According to ML-r²SCAN, Hf2Ni2GaSb (P21) (at a temperature of 300 K) has an isotopically pure lattice thermal conductivity of 9 W/(m K).